Output of a DFT surrogate for possibly hypothetical materials:

[ML-r2SCAN+rVV10] amorphous Fe61Ge39 oxide (remark: a learned potential made the glass): density = 4.66 g/cm³